Estimated by a model fitted to DFT

- monoclinic HfO2, 1NN complex of As occupying one O site with an interstitial H atom: ML-predicted HSE06 (remark: shallow levels aren't counted) ε(+4/+2) referenced to the valence band edge 1.76 eV